In place of calculations or measurements, all entries below give a machine-learned model's estimate of what the named method would yield. Some random noise has been added.

Evaluating the relaxed work of separation for the Sr(111)/N-ended ε-Fe2N-type Ta2N(-12-11) boundary decorated with 3.9e14 Al atoms per square centimetre (remark: this method has passed no lab check, and failed one on pairs that react) with ML-predicted r2SCAN+rVV10 gives about 2.0 J/m².
In the ML-predicted HSE06 description of 3C-SiC with the V_C defect sitting right next to In on the Si sublattice, the pair dissociation energy (energy needed to split the neutral pair into isolated neutral defects) is 3.50 eV.
Evaluating the pair stabilization energy (energy saved by combining two neutral defects into a neutral complex) for one Ru atom in place of a host Si atom immediately neighbouring an interstitial F atom in SiGe (F-43m) with ML-predicted HSE06 gives about 1.2 eV.
The ML-predicted r2SCAN segregation energy per atom (most stable interface position minus a position inside the semiconductor) for Co at an interstitial site placed at the IrGe-on-Ge(110) interface (remark: an idealized interface) is -2.07 eV.
The relaxed film-substrate work of separation for the Bi(0001)/MgB-ended MgB2(10-14) (aluminium diboride structure) boundary decorated with F at 5.8 atoms per nm² (remark: not checked against measurements), according to ML-predicted r2SCAN, is 0.07 J/m2.
For the neutral-pair binding energy (positive when the pair is more stable than its separate neutral parts) of a single Cr atom replacing Ge as a nearest neighbour of Re substituting for Si in SiGe (F-43m), ML-predicted HSE06 yields 1.8 eV.
In ML-predicted HSE06, the binding energy (energy released when two neutral defects form a neutral pair) associated with vanadium on the Ge sublattice immediately neighbouring interstitial F in germanium is 2.17 eV.
With exchange and correlation described by ML-predicted HSE06, the neutral-pair binding energy for the Fe_Si substitutional defect next to one Mn atom in an interstitial position in SiGe, ordered as zinc blende (the real alloy is random) is 2.0 eV.
If you need the binding energy (neutral pair relative to its separate neutral parts, positive if bound) for the Pd-on-Zr substitution with C occupying one O site as its nearest neighbour in ZrO2, ML-predicted HSE06 gives 3.4 eV.
As for the HfSi2/Ge(110) heterointerface hosting an extra Fe atom between lattice sites (remark: an idealized interface), the interfacial segregation energy with ML-predicted r2SCAN comes out at -3.50 eV.
Entry for one S atom in an interstitial position at the interface of Ge(001) with an overlayer of amorphous TiO2 (remark: an idealized interface; a learned potential made the glass): ML-predicted r2SCAN interface segregation energy (lowest-energy interface site minus semiconductor bulk site) = -0.6 eV.
Within ML-predicted HSE06, the pairing energy (isolated neutral defects minus neutral pair, positive if bound) for wurtzite ZnO with one N atom in an interstitial position sitting right next to Cd substituting for Zn comes to 0.88 eV.
In the case of an overlayer of Pt(001) on ZrO2(001) (tetragonal zirconia structure) with 4.6 F atoms per square nanometre at the buried interface (remark: this method failed a lab check: a work of adhesion's change between two substrates), the work of separation after relaxation from ML-predicted r2SCAN+rVV10 is 1.8 J/m2.
